At the ML-r²SCAN level, RbLaO2 (R-3m) (remark: without LO-TO splitting) shows a highest phonon wavenumber at q = 0 (without LO–TO splitting) of 421 cm^-1.